Properties predicted by machine learning for possibly hypothetical materials.

Compound, Space group, System, Functional, Remark, Result
beryllium oxide (11-20)/hafnium silicate (101), -, -, ML-r2SCAN+rVV10, this method failed a lab check, work of interfacial separation 1.3 J/m2
HgZnTe2, Pmn21, -, ML-HSE, -, predicted electronic band gap 0.9 eV
In0.1875Ga0.8125As0.625Sb0.375/Zn0.375Cd0.25Mg0.375Se heterojunction grown on InP(001), -, -, ML-HSE06 + spin-orbit coupling, this method failed a lab check, conduction band offset (Zn0.375Cd0.25Mg0.375Se relative to In0.1875Ga0.8125As0.625Sb0.375) 0.3 eV
potassium uranium tin telluride (K2U2SnTe6), "I4_1/a, #88", -, ML-r2SCAN+rVV10, -, predicted electronic band gap 0.3 eV
amorphous SiO2/HfO2 with an oxide layer of 50% Sc and 50% Na, -, -, ML-r²SCAN, a learned potential made the glass; this method failed a lab check; the HfO2 is largely crystalline, change in threshold voltage -0.96 V
Cd(ClO3)2·H2O, "P2_1/c, #14", (011) surface plane, ML-r²SCAN, -, ionization potential (IP) 7.6 eV
Fm-3m Pt(111) on C2/m In2Si2O7(110), -, -, ML-r2SCAN+rVV10 with HSE06 band edges, this method failed a lab check, electron barrier height 1.5 eV
C4H4N8, Cmcm, -, ML-r²SCAN, -, modulus of rigidity 13 GPa
LuIr2(100)/copper germanide (100), -, -, ML-r2SCAN+rVV10, this method failed a lab check, work of interfacial separation 3.4 J/m2
tin(100) on a Pd-terminated PdCoO2(0001) substrate, -, -, ML-r2SCAN+rVV10, this method failed a lab check, work of separation (WoS) 3.6 J/m2
NbMoIr6, R-3m, -, ML-r²SCAN, -, predicted electronic band gap 0.0 eV
Nb3Sb2Te5, "I-43m, #217", substitutional germanium on the tellurium site (Ge_Te), ML-HSE, further charges may be stable, (0/−1) acceptor level above the valence band 0.4 eV
Cs2LaMn(BN)6, P-1, -, ML-r²SCAN, -, m_e* 1.5 m_0
La2BSbS4, "Pmn2_1, #31", "neutral sulfur vacancy (V_S), under sulfur-rich conditions", ML-HSE, -, ΔE_f 2.7 eV
glassy La-O-N (N/(N+O) = 0.67), -, -, ML-r2SCAN with HSE06's shift, a learned potential made the glass; this method failed a lab check, predicted Tauc gap 2.5 eV
glassy SiYTiTaOx (Si:Y:Ti:Ta = 42:30:23:5), -, -, ML-r²SCAN, a learned potential made the glass, total dielectric constant (electronic + ionic) 12
Mg2SbI, "Cmcm, #63", -, ML-r2SCAN+rVV10, -, K_0 24 GPa
Na2Ba2WO2S4, "P2_1/c, #14", "neutral sulfur vacancy (V_S), under sulfur-rich conditions", ML-r²SCAN, -, ΔE_f 3.3 eV
Ba2Ge(AsO4)2, R-3m, -, ML-r²SCAN, -, K_0 83 GPa
scandium monosulfide (100)/Cu2ZnSiTe4(001), -, -, ML-r2SCAN+rVV10, this method failed a lab check, work of interfacial separation 0.8 J/m2
glassy As–S (44 at.% As and 56 at.% S), -, -, ML-r2SCAN+D3, a learned potential made the glass, predicted band gap (tail states excluded) 2.0 eV
Pd-Fe compound PdFe2, "Immm, #71", (110) surface plane, an ML model of the study of adsorption in HSE06+D4 (starting from r2SCAN's structures), -, CO adsorption energy (HSE06+D4) -1.7 eV
barium cobalt oxide (Ba3Co2O8), "R-3m, #166", -, ML-r2SCAN+U, -, predicted electronic band gap 1.1 eV
cadmium gate electrode on amorphous silica, -, -, ML-r²SCAN, a learned potential made the glass, unrelaxed work of separation 0.1 J/m2
Co16Si15As, "R3, #146", -, ML-r²SCAN, -, predicted electronic band gap 0.0 eV
Pnnm NiSb2(101) on F-43m InP(100), -, -, ML-r2SCAN+rVV10, this method failed a lab check, work of interfacial separation 1.3 J/m2
scandium titanium copper carbide (Sc2Ti2Cu2C3), "P-3m1, #164", (0001) surface plane, ML-r²SCAN, -, ΔE_ads(NH3) at the r²SCAN level -0.7 eV
BaPaMoS4O2, P-31c, -, ML-r²SCAN, -, ε(0) 20
RbErO2(10-14)/zinc orthostannate (101) [spinel (111)], -, -, ML-r2SCAN+rVV10 with HSE06 band edges, 4f levels left out, valence band offset (RbErO2 relative to Zn2SnO4) 0.4 eV
Na5Zr2F13, C2/m, -, ML-r²SCAN, -, ε(0) 7
La2Pd2O5(110) with a rhodium(110) overlayer, -, -, ML-r2SCAN+rVV10 with HSE06 band edges, this method failed a lab check, electron barrier height 0.9 eV
silicon(110) contacted by Rh3Se8, -, -, ML-r²SCAN, -, energy per unit interface area 0.3 J/m2